Surrogate-model predictions

ML-estimated r2SCAN+rVV10 predicts that Fd-3m LiGa(110) on Fm-3m Pb(111) has a work per unit area to separate the interface into two free surfaces of 1.04 J m-2.
ML-estimated r2SCAN+rVV10 predicts that PaAs$_2$(001) with a Ba$_2$Nb$_5$O$_9$(001) overlayer has a work per unit area to separate the interface into two free surfaces of 1.48 J m-2.
ML-estimated r2SCAN+rVV10 gives tetragonal GeO$_2$(100) with a TmNiSb(100) overlayer a work per unit area to separate the interface into two free surfaces of 1.57 J m-2.
ML-estimated r2SCAN+rVV10 gives P4/mmm NbRu(101) on Fm-3m Ir(100) a work per unit area to separate the interface into two free surfaces of 5.95 J m-2.
ML-estimated r2SCAN+rVV10 predicts that NaScO$_2$(0001) with a TiTc(110) overlayer (remark: this method failed a lab check: work of separation) has a work per unit area to separate the interface into two free surfaces of 0.46 J m-2.
ML-estimated r2SCAN+rVV10 gives Pmmn Ag3Sn(100) on Im-3m Mo(110) a work per unit area to separate the interface into two free surfaces of 3.19 J m-2.
ML-estimated r2SCAN+rVV10 gives SrCl$_2$(110) with an In(101) overlayer (remark: this method failed a lab check: work of separation) a work per unit area to separate the interface into two free surfaces of 0.3 J m-2.
ML-estimated r2SCAN+rVV10 predicts that Pnma Ru2Si(010) on Pm-3m TlCl(110) (remark: this method failed a lab check: work of separation) has a work per unit area to separate the interface into two free surfaces of 1.01 J m-2.
ML-estimated r2SCAN+rVV10 gives AlNbO$_4$(110) with a TbN(100) overlayer a work per unit area to separate the interface into two free surfaces of 1.53 J m-2.
ML-estimated r2SCAN+rVV10 predicts that CoAl(110) on WSi2(001) (molybdenum disilicide structure) (remark: this method has passed no lab check, and failed one on pairs that react) has a reversible work per unit area to separate the interface into two free surfaces of 3.8 J m-2.
ML-estimated r2SCAN+rVV10 gives TiN(100) with a TiAl$_3$(001) overlayer a work per unit area to separate the interface into two free surfaces of 2.05 J m-2.
ML-estimated r2SCAN+rVV10 predicts that Y$_4$C$_5$(010) with an Ir(100) overlayer has a work per unit area to separate the interface into two free surfaces of 4.47 J m-2.
ML-estimated r2SCAN+rVV10 gives Hf(0001) bonded to Na$_2$O(111) (remark: this method failed a lab check: a work of adhesion's change between two substrates) a reversible work per unit area to separate the interface into two free surfaces of 0.62 J m-2.
ML-estimated r2SCAN+rVV10 gives VNi$_3$(001) with a Ca(111) overlayer a work per unit area to separate the interface into two free surfaces of 2.5 J m-2.
ML-estimated r2SCAN+rVV10 predicts that SrCN$_2$(11$\bar{2}$0) with a FeB(110) overlayer (remark: this method failed a lab check: work of separation) has a work per unit area to separate the interface into two free surfaces of 0.84 J m-2.
ML-estimated r2SCAN+rVV10 predicts that CoCr$_2$O$_4$(100) with a RuS$_2$(100) overlayer has a work per unit area to separate the interface into two free surfaces of 1.81 J m-2.
ML-estimated r2SCAN+rVV10 predicts that TiAl(001) with a Cr$_3$C$_2$(100) overlayer has a work per unit area to separate the interface into two free surfaces of 6.05 J m-2.
ML-estimated r2SCAN+rVV10 gives W$_5$Si$_3$(101) with a Ta$_2$N(0001) overlayer a work per unit area to separate the interface into two free surfaces of 5.4 J m-2.
ML-estimated r2SCAN+rVV10 predicts that GeSb$_2$Te$_4$(0001) with a Bi$_4$Se$_3$(0001) overlayer (remark: this method failed a lab check: work of separation) has a work per unit area to separate the interface into two free surfaces of 0.4 J m-2.
ML-estimated r2SCAN+rVV10 gives NbGa$_3$(101) with a Pd(111) overlayer a work per unit area to separate the interface into two free surfaces of 4 J m-2.
ML-estimated r2SCAN+rVV10 predicts that FePd(101) with a β-W(111) overlayer has a work per unit area to separate the interface into two free surfaces of 4.31 J m-2.
ML-estimated r2SCAN+rVV10 gives Bi$_2$Al$_4$O$_9$(100) with a SrPd$_2$(100) overlayer (remark: this method failed a lab check: work of separation) a work per unit area to separate the interface into two free surfaces of 2.16 J m-2.
ML-estimated r2SCAN+rVV10 predicts that Zr$_2$Se(010) with a Mo$_2$C(101) overlayer has a work per unit area to separate the interface into two free surfaces of 3.88 J m-2.
ML-estimated r2SCAN+rVV10 predicts that SnO$_2$(100) with a Ni$_3$Ge(100) overlayer (remark: this method failed a lab check: work of separation) has a work per unit area to separate the interface into two free surfaces of 2.23 J m-2.